AgY5Se8 (space group F-43m, #216) by ML-r2SCAN+rVV10 (remark: without LO-TO splitting) => maximum zone-center phonon frequency (no LO-TO splitting) 232 cm-1
NH4V(NH3)S(AuS4) (space group P2_1, #4) by ML-r2SCAN+U+rVV10 (remark: without LO-TO splitting) => maximum zone-center phonon frequency (no LO-TO splitting) 3618 cm-1
Au2NbVS4 (space group P-6m2, #187) by ML-r2SCAN meta-GGA (remark: without LO-TO splitting) => maximum zone-center phonon frequency (no LO-TO splitting) 453 cm-1
C12H30N8O6Pt (space group P-1, #2) by ML-r2SCAN+rVV10 (remark: without LO-TO splitting) => maximum zone-center phonon frequency (no LO-TO splitting) 3551 cm-1
Fe2As2Rh3 (space group Cmc2_1, #36) by ML-r2SCAN meta-GGA (remark: without LO-TO splitting) => maximum zone-center phonon frequency (no LO-TO splitting) 287 cm-1
C14H12ClNO2S (space group P-1, #2) by ML-r2SCAN+rVV10 (remark: without LO-TO splitting) => maximum zone-center phonon frequency (no LO-TO splitting) 3155 cm-1
KMn(SO4)(OH) (space group P21/c) by ML-r2SCAN+U (remark: without LO-TO splitting) => maximum zone-center phonon frequency (no LO-TO splitting) 3576 cm-1
ordered ScAl0.5In0.5ZnO4 (space group P-42_1m, #113) by ML-r2SCAN meta-GGA (remark: without LO-TO splitting) => maximum zone-center phonon frequency (no LO-TO splitting) 701 cm-1
h-ScRuSi by ML-r2SCAN meta-GGA (remark: without LO-TO splitting) => maximum zone-center phonon frequency (no LO-TO splitting) 420 cm-1
Na8Sc(CN2)3(N3)3 (space group P4/mmm, #123) by ML-r2SCAN meta-GGA (remark: without LO-TO splitting) => maximum zone-center phonon frequency (no LO-TO splitting) 2298 cm-1
C13H15IO4 (space group P1, #1) by ML-PBEsol+U (remark: without LO-TO splitting) => maximum zone-center phonon frequency (no LO-TO splitting) 3128 cm-1
Mn3Cd2Hg4Te9 (space group C222, #21) by ML-r2SCAN meta-GGA (remark: without LO-TO splitting) => maximum zone-center phonon frequency (no LO-TO splitting) 189 cm-1
antimonic oxide (space group Pmmn, #59) by ML-r2SCAN+rVV10 (remark: without LO-TO splitting) => maximum zone-center phonon frequency (no LO-TO splitting) 890 cm-1
AgCd3Zr3F20 (space group P6_3/m, #176) by ML-r2SCAN meta-GGA (remark: without LO-TO splitting) => maximum zone-center phonon frequency (no LO-TO splitting) 605 cm-1
HgTeAs (space group P2_13, #198) by ML-r2SCAN meta-GGA (remark: without LO-TO splitting) => maximum zone-center phonon frequency (no LO-TO splitting) 192 cm-1
CaNiSi2 (space group Cmcm, #63) by ML-r2SCAN meta-GGA (remark: without LO-TO splitting) => maximum zone-center phonon frequency (no LO-TO splitting) 401 cm-1
Li2Cu2SeO6 (space group C2/m, #12) by ML-r2SCAN meta-GGA (remark: without LO-TO splitting) => maximum zone-center phonon frequency (no LO-TO splitting) 679 cm-1
Pt5ZnSi (space group P4/mmm) by ML-r2SCAN meta-GGA (remark: without LO-TO splitting) => maximum zone-center phonon frequency (no LO-TO splitting) 349 cm-1
ZrBr2 (space group P-3m1) by ML-r2SCAN+U+rVV10 (remark: without LO-TO splitting) => maximum zone-center phonon frequency (no LO-TO splitting) 251 cm-1
GaSi2B12 (space group Pnma, #62) by ML-r2SCAN meta-GGA (remark: without LO-TO splitting) => maximum zone-center phonon frequency (no LO-TO splitting) 1051 cm-1
Cs2Sc2Te7S13 (space group P3m1) by ML-r2SCAN+rVV10 (remark: without LO-TO splitting) => maximum zone-center phonon frequency (no LO-TO splitting) 401 cm-1
Ti8Pt4B (space group P-4m2, #115) by ML-r2SCAN meta-GGA (remark: without LO-TO splitting) => maximum zone-center phonon frequency (no LO-TO splitting) 530 cm-1
CsK3H12C4 (space group Imm2) by ML-r2SCAN meta-GGA (remark: without LO-TO splitting) => maximum zone-center phonon frequency (no LO-TO splitting) 3196 cm-1
Cr3GeN (space group P-4m2) by ML-r2SCAN meta-GGA (remark: without LO-TO splitting) => maximum zone-center phonon frequency (no LO-TO splitting) 604 cm-1
LiNb3O8 (space group P21/c) by ML-r2SCAN meta-GGA (remark: without LO-TO splitting) => maximum zone-center phonon frequency (no LO-TO splitting) 913 cm-1
BaPtAs2O8 (space group P-3) by ML-r2SCAN meta-GGA (remark: without LO-TO splitting) => maximum zone-center phonon frequency (no LO-TO splitting) 919 cm-1
ordered Sr0.2Ca0.8O (space group C2/m, #12) by ML-r2SCAN meta-GGA (remark: without LO-TO splitting) => maximum zone-center phonon frequency (no LO-TO splitting) 483 cm-1
CsCuSe (space group P4/nmm, #129) by ML-r2SCAN meta-GGA (remark: without LO-TO splitting) => maximum zone-center phonon frequency (no LO-TO splitting) 182 cm-1
Zr15WO32 (space group I-42m, #121) by ML-r2SCAN meta-GGA (remark: without LO-TO splitting) => maximum zone-center phonon frequency (no LO-TO splitting) 731 cm-1
HfZrNiO5 (space group Pnma) by ML-r2SCAN+U (remark: without LO-TO splitting) => maximum zone-center phonon frequency (no LO-TO splitting) 763 cm-1
NH3BH3 (space group Cmc21) by ML-r2SCAN meta-GGA (remark: without LO-TO splitting) => maximum zone-center phonon frequency (no LO-TO splitting) 3518 cm-1
Sr4Ti4O11 (space group Amm2, #38) by ML-r2SCAN+U (remark: without LO-TO splitting) => maximum zone-center phonon frequency (no LO-TO splitting) 751 cm-1